crystal  theory  remark  low-frequency dielectric constant
a-Mg0.84Ge0.16Ox  ML-r2SCAN meta-GGA  a learned potential made the glass  10
a-In0.67Ti0.13Sn0.11W0.09Ox  ML-r2SCAN meta-GGA  a learned potential made the glass  18